Machine-learning estimates, not calculations

formula; functional; remark; interfacial work of separation [J/m^2]
Pnma SnSe (100) on top of R-3m GeSb₂Te₄ (0001); surrogate r2SCAN+rVV10; -; 0.33
Pm-3m VTc (110) on top of Fm-3m NiSi₂ (110); surrogate r2SCAN+rVV10; -; 4.28
Al (111) on top of zinc blende-type BN (110); surrogate r2SCAN+rVV10; this method failed its lab check; 1.11
P-62m Pt₂Ge (10-10) on top of Pm-3n Cr₃Si (100); surrogate r2SCAN+rVV10; -; 4.27
Ccce AuSn₄ (001) on top of R-3m YOF (01-12); surrogate r2SCAN+rVV10; this method failed a lab check: work of separation; 0.5
P6₃/mmc Hf (0001) on top of Pnnm CrB₄ (100); surrogate r2SCAN+rVV10; -; 5.93
Cmcm TiSi₂ (010) on top of Pnma GeS (100); surrogate r2SCAN+rVV10; this method failed a lab check: work of separation; 1.59
Cmcm ZrGe₂ (010) on top of R-3m Y₂C (10-14); surrogate r2SCAN+rVV10; -; 3
Pm-3m NdZn (100) on top of Fd-3m C (100); surrogate r2SCAN+rVV10; this method failed a lab check: work of separation; 4.32
Im-3m Fe (110) on top of Fm-3m Au (111); surrogate r2SCAN+rVV10; -; 3.32
Ni (001) on top of YVO₄ (100); surrogate r2SCAN+rVV10; this method failed a lab check: a work of adhesion's change between two substrates; 1.21
Fddd TiSi₂ (111) on top of Fm-3m NiSi₂ (111); surrogate r2SCAN+rVV10; -; 1.85
Im-3m Li (111) on top of Im-3m Na (111); surrogate r2SCAN+rVV10; -; 0.63
I4/mmm TiAl₃ (001) on top of I-4 Zr₃Te (110); surrogate r2SCAN+rVV10; -; 3.76
P63/mmc Cd(0001) on P63/mcm Sc5Si3(0001); surrogate r2SCAN+rVV10; -; 2
I-42d CuInS₂ (110) on top of Pm-3m Rb₃AuO (110); surrogate r2SCAN+rVV10; -; 0.92